the NbCrN/diamond(001) metal-semiconductor junction was studied in ML-r2SCAN with HSE06 band edges (remark: this method failed a lab check), where its electron barrier equals 4.21 eV. DyFeCo4 intermetallic in P4/mmm, #123 was studied in ML-r2SCAN, where its shear modulus equals 60 GPa. Within ML-r2SCAN, Hf8CrInCu7Pd7C8 in I4/mmm, #139 is found to have a resistivity at 300 K of 31.6 μΩ cm. Within ML-r2SCAN with HSE06 band edges, the Pd2Si/diamond(001) metal-semiconductor junction (remark: this method failed a lab check) is found to have an electron barrier of 4.54 eV. LiMnPt intermetallic in P4/mmm, #123 was studied in ML-r2SCAN, where its resistivity at 300 K equals 14.3 μΩ cm. Within ML-r2SCAN+rVV10, the (100) face of magnesium zinc sulfide (MgZn2S3) in P-4m2, #115 is found to have an ionization potential of 6.55 eV. Within ML-r2SCAN, the (001) face of strontium titanium oxide (SrTi4O9) in Pmmn, #59 (from the bulk band edges) is found to have an ionization potential of 7.20 eV. Within ML-r2SCAN, the (110) face of Ge2Cu in I4/mmm, #139 is found to have an adsorption energy of H by r2SCAN of 0.03 eV. Within ML-HSE06, SmPd3Se4 in Pm-3n (remark: 4f levels left out) is found to have an estimated band gap of 0.00 eV. Within ML-r2SCAN+D3, glassy Ge0.21As0.24Sb0.23Se0.32 (remark: a learned potential made the glass) is found to have an estimated gap without tail states of 1.21 eV. Within ML-RPBE, the (100) surface of LiSb2Te4 in Fd-3m is found to have an adsorption energy of Cl by RPBE of 0.01 eV. NaCu2AsS4 in Pmn21, #31 was studied in ML-r2SCAN and r2SCAN+rVV10, where its electronic permittivity equals 7.46. Within ML-r2SCAN+rVV10, the Be(0001)/Ti-ended Ti2AlN(0001) (211 MAX type) interface (remark: this method failed a lab check) is found to have a work of separation of 4.67 J/m². The (0001) face of Rb3WO3F3 in R3, #146 was studied in ML-r2SCAN, where its ionization potential equals 5.38 eV. Within ML-r2SCAN, cesium palladium gold oxide (CsPdAuO4) in Imma, #74 is found to have a hole mass of 2.51 m_e. Within ML-r2SCAN, the interface between HfMn and a-HfO2, interfacial oxygen 4.5 nm⁻² (remark: a learned potential made the glass; this method failed a lab check) is found to have an effective work function of 3.64 eV. gallium carbide (GaC) in P3m1, #156 was studied in ML-r2SCAN, where its electron effective mass equals 0.31 m_e. zirconium copper rhenium chloride (ZrCuReCl7) in I4/mmm, #139 was studied in ML-r2SCAN+rVV10, where its formation energy equals -1.34 eV/atom. Within ML-r2SCAN, the (001) face of Y10O9N4 in Amm2, #38 is found to have a surface energy of 0.98 J/m2. The Ba_i defect in barium indium niobium oxide (Ba2InNbO6) in P-1, #2 (at the allowed chemical potentials that minimize its formation energy) was studied in ML-r2SCAN with HSE06 band edges (remark: further charges may be stable), where its formation energy with Fermi level in mid gap equals 6.06 eV. The Br_P defect in cesium phosphide (Cs2P3) in Cmc21, #36 was studied in ML-r2SCAN+rVV10 with HSE06 band edges (remark: further charges may be stable), where its transition level above valence band (+1/0) equals 0.26 eV. Within ML-r2SCAN+rVV10, glassy silicon aluminum boron oxynitride (Al/(Si+Al+B) = 0.36, B/(Si+Al+B) = 0.16, N/(N+O) = 0.14) (remark: a learned potential made the glass) is found to have a Young's modulus of 97 GPa. the interface between V3Si and a-HfO2 was studied in ML-r2SCAN (remark: a learned potential made the glass; this method failed a lab check), where its effective work function equals 3.83 eV. The (10-1) face of thallium vanadium oxide (TlVO3) in P-1, #2 was studied in ML-r2SCAN, where its surface energy equals 0.20 J/m2. Xe(110) (Fm-3m) on top of Mg2PN3(100) (Cmc21) was studied in ML-r2SCAN+rVV10 with HSE06 band edges, where its valence offset (film less substrate) equals -3.87 eV. Sb2TeSe2 in P-3c1, #165 was studied in ML-r2SCAN, where its formation energy equals -0.20 eV/atom. glassy silicon aluminum yttrium oxynitride (Al/(Si+Al+Y) = 0.34, Y/(Si+Al+Y) = 0.14, N/(N+O) = 0.25) was studied in ML-HSE06 (remark: a learned potential made the glass), where its estimated gap with tail states equals 4.59 eV. Within ML-r2SCAN+rVV10 with HSE06 band edges, Ni2B(110) (I4/mcm)/InOF(100) (Fddd) (remark: this method failed a lab check) is found to have an electron barrier of -0.12 eV. the Ge/Si0.59375Ge0.40625 interface, (110) orientation, at the in-plane lattice constant of Si0.75Ge0.25 was studied in ML-HSE06 + SOC (remark: this method failed a lab check), where its electron barrier from the first layer into the second equals -0.11 eV. Ca4PtCSb2 in R-3m was studied in ML-r2SCAN, where its formation energy equals -0.78 eV/atom. the Al(111)/BiOCl monolayer junction was studied in ML-r2SCAN+rVV10 with HSE06 band edges (remark: this method failed a lab check), where its electron barrier equals -0.27 eV. Within ML-r2SCAN+rVV10 on a learned potential's paths, In diffusion via vacancies in ordered Na3In0.5Ga0.5As0.5P1.5 in C2/c, #15 (ion charge: 1, path: the easiest) is found to have a migration barrier of 1.18 eV.